{"compound": "Ta6Ge5 (20-1) surface", "space_group": "No. 12", "method": "ML-r2SCAN meta-GGA", "work function [eV]": 4.35}
{"compound": "ScZr5Ru4", "space_group": "No. 123", "method": "ML-r2SCAN meta-GGA", "plasma frequency [eV]": 2.98}
{"compound": "SrAuAl4Ge2", "space_group": "No. 123", "method": "ML-r2SCAN meta-GGA", "shear modulus [GPa]": 44.3}
{"compound": "non-crystalline Ti0.48Ta0.27La0.25O2.01", "method": "ML-r2SCAN with HSE06's shift", "remark": "a learned potential made the glass; this method failed a lab check", "predicted Tauc gap [eV]": 4.34}
{"compound": "CrP2/Si(100)", "method": "ML-r2SCAN meta-GGA", "interface energy [J/m²]": 1.29}
{"compound": "ZrO2(111) (baddeleyite type)/Rh(111) interface", "method": "ML-r2SCAN+rVV10 with HSE06 band edges", "electron barrier [eV]": 1.85}
{"compound": "Ca4YGa3Ge6Pd5", "space_group": "P4/mmm", "method": "ML-r2SCAN meta-GGA", "plasma frequency [eV]": 4.34}
{"compound": "BaSrTe2", "space_group": "Pnma", "system": "(101) surface", "method": "ML-r2SCAN+rVV10", "ionization energy [eV]": 4.49}
{"compound": "Pd5In", "space_group": "Cm", "method": "ML-r2SCAN meta-GGA", "bulk modulus [GPa]": 170}
{"compound": "ScGa3S6", "space_group": "No. 146", "method": "ML-r2SCAN meta-GGA", "bulk modulus [GPa]": 91}
{"compound": "Zr2N2Se", "space_group": "No. 194", "system": "niobium at the zirconium position", "method": "ML-r2SCAN with HSE06 band edges", "remark": "further charges may be stable", "transition level above valence band (0/-1) [eV]": 1.49}
{"compound": "FeAl2S4 (2L)", "method": "ML-r2SCAN+rVV10", "remark": "this method failed a lab check", "work of separation [J/m²]": 0.265}
{"compound": "CsK3Mo6O20", "space_group": "Pccm", "system": "(132) surface", "method": "an ML model of the study of adsorption in HSE06+D4 (starting from r2SCAN's structures)", "adsorption energy of CO by HSE06+D4 [eV]": -0.28}
{"compound": "Ca5ZnSiGe5O18", "space_group": "No. 2", "method": "ML-HSE06 hybrid DFT", "electronic permittivity": 2.96}
{"compound": "K4Bi2O5", "space_group": "C2/m", "system": "(201) surface", "method": "ML-r2SCAN+rVV10", "surface energy [J/m2]": 0.35}
{"compound": "rock salt-type LiCl(001)/Bi(0001) interface", "method": "ML-r2SCAN+rVV10", "remark": "this method failed a lab check", "work of separation [J/m²]": 0.20}
{"compound": "Na2Y2MgCdCl12", "space_group": "No. 1", "method": "ML-r2SCAN+rVV10", "mean electron effective mass [m_e]": 1.86}
{"compound": "LiTi11TeSe20", "space_group": "No. 156", "method": "ML-r2SCAN meta-GGA", "shear modulus [GPa]": 18.2}
{"compound": "Nb2Pd5Se5O4", "space_group": "No. 65", "method": "ML-r2SCAN+rVV10", "predicted band gap [eV]": 0.00}
{"compound": "BeSi3As2", "space_group": "No. 115", "system": "iron at the silicon position", "method": "ML-r2SCAN with HSE06 band edges", "remark": "further charges may be stable", "transition level above valence band (+1/0) [eV]": 0.16}
{"compound": "RbBaAlTeO6", "space_group": "No. 43", "method": "ML-r2SCAN meta-GGA", "predicted band gap [eV]": 2.30}
{"compound": "GaN (gallium nitride)", "space_group": "No. 186", "system": "cobalt at the gallium position", "method": "an ML model of the study of a defect (r2SCAN, against HSE06's band edges)", "remark": "further charges may be stable", "defect's formation energy in mid-gap, under the growth that favours it [eV]": 2.39}
{"compound": "non-crystalline La0.45Si0.37Al0.18O1.685", "method": "ML-r2SCAN meta-GGA", "remark": "a learned potential made the glass", "formation energy [eV/atom]": -3.38}
{"compound": "hexagonal Ru(0001)/hexagonal CaTa4O11(11-20) interface", "method": "ML-r2SCAN+rVV10 with HSE06 band edges", "remark": "this method failed a lab check", "electron barrier [eV]": 1.61}
{"compound": "F-43m AlSb(110) on Fm-3m CaS(100)", "method": "ML-r2SCAN+rVV10 with HSE06 band edges", "valence offset (film less substrate) [eV]": 1.84}
{"compound": "monolayer WSSe (Se side down) on Au(100)", "method": "ML-r2SCAN+rVV10 with HSE06 band edges", "remark": "this method failed a lab check", "electron barrier [eV]": 1.14}
{"compound": "KBi12MoAsO24", "space_group": "No. 176", "method": "ML-GGA-PBEsol", "shear modulus [GPa]": 31.2}
{"compound": "RaMnOSe", "space_group": "No. 7", "method": "ML-HSE06 hybrid DFT", "predicted band gap [eV]": 2.94}
{"compound": "LaCaAu2Zn2", "space_group": "No. 164", "method": "ML-r2SCAN meta-GGA", "predicted band gap [eV]": 0.00}
{"compound": "bilayer CuB3NH4I", "method": "ML-r2SCAN+rVV10", "remark": "this method failed a lab check", "work of separation [J/m²]": 0.227}
{"compound": "La6Ba2SbSe3", "space_group": "C2/m", "method": "ML-r2SCAN+rVV10", "plasma frequency [eV]": 1.84}
{"compound": "Pt3SeS2 (010) surface", "space_group": "No. 2", "method": "ML-RPBE", "adsorption energy of CO by RPBE [eV]": -1.21}